Calculated results with some random noise added

| Compound | Symmetry | System | Theory | Remark | Result |
|---|---|---|---|---|---|
| wurtzite ZnO | P63mc | Al on Zn's site next to Cl on O's site | approximate DFT-HSE06 | - | E_bind (EF at the VBM, energy released on pairing) -1 eV |
| β-Si3N4 | - | O_{i}–C_{N} pair | approximate DFT-HSE06 | the host may rearrange around C_N–O_i(-3) | ε(−1/−3) − Ev 3.96 eV |
| InGaZnO4 | P2/m | Al on Ga's site next to Li on Zn's site, an ordered alloy | approximate DFT-HSE06 | - | E_bind (EF at midgap, energy released on pairing) -0.41 eV |
| hexagonal La2O3 | P-3m1 | Ge on La's site next to Zr on La's site | approximate DFT-HSE06 | - | E_bind ((Ge_{La}-Zr_{La})⁺² from Ge_{La}⁺¹ + Zr_{La}⁺¹, energy released on pairing) 0.3 eV |
| α-quartz SiO2 | P3221 | Mg on Si's site next to a vacancy of O | approximate DFT-HSE06 | - | E_bind ((Mg_{Si}-V_{O})⁻¹ from Mg_{Si}⁻¹ + V_{O}⁰, energy released on pairing) 2.89 eV |
| cubic BAs | F-43m | V_{As}–Be_{B} pair | approximate DFT-HSE06 | Be_B–v_As can rearrange into a lower defect; v_As(+1) can rearrange into a lower defect | E_bind ((Be_{B}-V_{As})⁰ from Be_{B}⁻¹ + V_{As}⁺¹, energy released on pairing) 1.37 eV |
| α-quartz GeO2 | P3_121 | V_{Ge}–Hf_{Ge} pair | approximate DFT-HSE06 | v_Ge can rearrange into a lower defect | E_bind (neutral pair from neutral constituents, energy released on pairing) 1.55 eV |
| baddeleyite-type HfO2 | - | Li_{i}–La_{Hf} pair | approximate DFT-HSE06 | - | E_bind (neutral pair from neutral constituents, energy released on pairing) 4.66 eV |
| rhombohedral AlLaO3 | - | H_{i}–V_{La} pair | approximate DFT-HSE06 | the host may rearrange around v_La–H_i(0) | ε(0/−2) − Ev 0.7 eV |
| zinc-blende GaAs | F-43m | N_{As}–B_{Ga} pair | approximate DFT-HSE06 | - | E_bind (EF at the VBM, energy released on pairing) -0.64 eV |
| beta-Ga2O3 | C2/m | Zr_{Ga}–Ca_{Ga} pair | approximate DFT-HSE06 | - | E_bind ((Ca_{Ga}-Zr_{Ga})⁺¹ from Ca_{Ga}⁰ + Zr_{Ga}⁺¹, energy released on pairing) 0.48 eV |
| ordered Hf0.5Zr0.5O2 | Pc | Y_{Zr}–W_{Hf} pair, alloy with ordered site occupancy | approximate DFT-HSE06 | - | E_bind (EF at midgap, energy released on pairing) 0.81 eV |
| zinc-blende SiGe | F-43m | P on Ge's site next to P on Ge's site, an ordered alloy | approximate DFT-HSE06 | P_Ge–P_Ge(0) can rearrange into a lower defect; P_Ge–P_Ge can rearrange into a lower defect | E_bind (neutral pair from neutral constituents, energy released on pairing) 0.05 eV |
| monoclinic ZrO2 | P2_1/c | Ti_{Zr}–Hf_{Zr} pair | approximate DFT-HSE06 | - | E_bind (EF at the CBM, energy released on pairing) -0.26 eV |
| bixbyite In2O3 | - | W_{In}–Si_{In} pair | approximate DFT-HSE06 | - | E_bind (neutral pair from neutral constituents, energy released on pairing) -0.23 eV |
| cubic ZnSe | - | Al_{Zn}–Al_{Zn} pair | approximate DFT-HSE06 | - | E_bind (EF at midgap, energy released on pairing) -0.61 eV |
| alpha-Al2O3 | - | Ti_{Al}–Si_{Al} pair | approximate DFT-HSE06 | - | E_bind (EF at the VBM, energy released on pairing) -0.47 eV |
| Nb | Im-3m | diffusion of Nb-site Ru via Nb vacancies, bcc | approximate DFT-r2SCAN | - | ΔEm for 3D migration 1.66 eV |
| Si | Fd-3m | Co migration by the interstitial mechanism, diamond-cubic, charge +1, unpaired electrons: 2 | approximate DFT-HSE06 | - | ΔEm for 3D migration 0.46 eV |
| zircon-type ZrSiO4 | - | F_{O}–F_{O} pair | approximate DFT-HSE06 | F_O–F_O(0) has rearranged away from the named sites; the host may rearrange around F_O–F_O(0) | ε(+2/0) − Ev 5.13 eV |
| zircon-type HfSiO4 | - | P_{Si}–N_{O} pair | approximate DFT-HSE06 | N_O–P_Si(+6) may not be converged; the host may rearrange around N_O–P_Si(+6); N_O(+5) may not be converged; the host may rearrange around N_O(+5) | E_bind ((N_{O}-P_{Si})⁺⁶ from N_{O}⁺⁵ + P_{Si}⁺¹, energy released on pairing) -1.47 eV |
| MgO | Fm-3m | Na migration by the vacancy mechanism, rock-salt, on Mg's site, paired with a vacancy of Mg, charge -3 | approximate DFT-r2SCAN | The guest and the vacancy have formal charges of one sign, so they may repel, and be kept together only by the definition | ΔEm for 3D migration 1.8 eV |
| CuAu-type In0.5Ga0.5As | - | V_{Ga}–Si_{In} pair, alloy with ordered site occupancy | approximate DFT-HSE06 | Si_In–v_Ga can rearrange into a lower defect | ε(−1/−2) − Ev 0.2 eV |
| rutile SnO2 | P42/mnm | Al on Sn's site next to Ga on Sn's site | approximate DFT-HSE06 | - | E_bind ((Al_{Sn}-Ga_{Sn})⁻¹ from Al_{Sn}⁰ + Ga_{Sn}⁻¹, energy released on pairing) 0.32 eV |
| cubic CaF2 | - | V_{Ca}–Y_{Ca} pair | approximate DFT-HSE06 | the host may rearrange around Y_Ca–v_Ca(+1) | ε(+1/0) − Ev 1.24 eV |
| 2H-AlN | - | Si_{Al}–O_{N} pair | approximate DFT-HSE06 | - | ε(+2/0) − Ev 3.87 eV |
| zinc-blende GaP | F-43m | S on P's site next to interstitial H | approximate DFT-HSE06 | - | E_bind ((S_{P}-H_{i})⁺² from S_{P}⁺¹ + H_{i}⁺¹, energy released on pairing) -0.68 eV |
| BN | F-43m | interstitial Cu (Cu_{i}) diffusion, zinc-blende, q = +1 | approximate DFT-r2SCAN | - | ΔEm for 3D migration 0.68 eV |
| anatase TiO2 | I4_1/amd | N_{O}–Mg_{Ti} pair | approximate DFT-HSE06 | Mg_Ti–N_O(+5) has rearranged away from the named sites; Mg_Ti–N_O(+5) may not be converged; the host may rearrange around N_O(+7); N_O(+7) may not be converged | E_bind ((Mg_{Ti}-N_{O})⁺⁵ from Mg_{Ti}⁻² + N_{O}⁺⁷, energy released on pairing) 2.15 eV |
| wurtzite GaN | P6_3mc | Sn_{Ga}–Al_{Ga} pair | approximate DFT-HSE06 | - | E_bind ((Al_{Ga}-Sn_{Ga})⁺¹ from Al_{Ga}⁰ + Sn_{Ga}⁺¹, energy released on pairing) -0.27 eV |
| sinoite (Si2N2O) | - | V_{N} | approximate DFT-HSE06 | v_N can rearrange into a lower defect | ε(−1/−2) − Ev 6.23 eV |
| zinc-blende AlAs | F-43m | H_{i}–Te_{As} pair | approximate DFT-HSE06 | Te_As–H_i(+2) is lower with its parts further apart | ε(+2/0) − Ev 0.07 eV |